Throughout this document, values are a machine-learned model's estimates of what the named functional would produce, not calculations or measurements. Some random noise has been added.

System: the $\mathrm{Co_{i}}$-$\mathrm{Y_{Si}}$ associate in zinc-blende Si$_{0.5}$Ge$_{0.5}$ (ordered alloy); functional: estimated HSE; E$_{bind}$ (energy cost of separating the pair) for neutral pair from neutral constituents: 2.0 eV.
System: one palladium atom in an interstitial position trapped by the Te4V complex in diamond-cubic germanium (remark: all defects neutral); functional: estimated HSE; interstitial-to-cluster binding energy: 0.76 eV.
The estimated HSE data give the interstitial trapping energy for an interstitial cobalt atom added to a vacant site bordered by three Sn in substitutional positions in diamond cubic Si (Fd-3m) (remark: all defects neutral) as 2.1 eV.
In the estimated HSE description of an interstitial cobalt atom attached to the P4V cluster in diamond cubic silicon (Fd-3m, No. 227), the trapping energy (energy released when the neutral cluster binds one more neutral interstitial) is 3.2 eV.
Next is a complex of one vacancy and three Ge and one Bi on adjoining lattice sites in diamond cubic elemental silicon (remark: all defects neutral), where estimated HSE puts the overall binding energy at about 3.28 eV.
The value we adopt for the estimated HSE binding energy of the complex for neutral defects (> 0 is attractive) of a defect pair of substitutional Fe and a Ni interstitial defect in Ge is about 1.8 eV.
The pair binding energy (energy released on pairing) for neutral defects for the Co$_{i}$–Cu$_{i}$ complex in silicon-I, according to estimated HSE, is 0.9 eV.
For a dopant-vacancy complex of composition SbV in diamond-cubic germanium after capturing the oxygen interstitial, the capture energy (drop in energy on adding one neutral interstitial to the neutral cluster) expected from estimated HSE is 1.71 eV.
